Machine-learning estimates, not calculations

Formula  Space group  System  Functional  Binding energy of the complex ($\mathrm{Va_{In}}$[3-] + $\mathrm{Cl_{i}}$[1+] -> ($\mathrm{Va_{In}}$-$\mathrm{Cl_{i}}$)[2-], positive if bound) [eV]
bixbyite In$_{2}$O$_{3}$  #206  $\mathrm{Va_{In}}$-$\mathrm{Cl_{i}}$ pair  ML-HSE06  2.46